Calculated results with some random noise added

{"formula": "4H-silicon carbide", "case": "gallium-oxygen pair (Ga_Si–O_i)", "xc": "approximate HSE06", "binding energy (positive if they attract) (Ga_Si(-1) + O_i(+1) → Ga_Si–O_i(0)) [eV]": 0.87}